Output of a DFT surrogate (not calculations):

When tetragonal CaRuSb2(001) surface [P4/nmm, tetragonal] is calculated with ML-r2SCAN, the work function Φ is 4.46 eV.